compound; space group; system; method; result
CdMg₃Sb₂N₆(111̄) surface; P2₁; -; an ML model of the study of adsorption in HSE06+D4 (starting from r2SCAN+rVV10's structures); ΔE_ads of S (HSE06-D4) -0.8 eV
Nb₁₁Cu₃O₂₉; Pcca; -; ML-DFT (r2SCAN); formation enthalpy -2.6 eV/atom
film of cubic Rb₂Se (111) on orthorhombic MoO₃ (100); -; -; ML-r2SCAN+rVV10 with HSE06 band edges; valence band offset (Rb₂Se relative to MoO₃) 2.6 eV
Mg₅ZrIr₆; P6̄2m; -; ML-DFT (r2SCAN); estimated VBM–CBM gap 0.0 eV
AlTa₃N₆(101) surface; I4₁/amd; from the bulk band edges; ML-hybrid DFT (HSE06); valence band maximum below the vacuum level 6.1 eV
monolayer SnO in contact with Pt (110); -; -; ML-r2SCAN+rVV10; unrelaxed separation energy per unit area 3.0 J m-2
TlZr₂₁Sb₁₃N₁₅; R3; -; ML-DFT (r2SCAN); formation enthalpy -1.3 eV/atom
CaZr₃Ni₄Rh₃; P2₁/m; -; ML-DFT (r2SCAN); formation enthalpy -0.5 eV/atom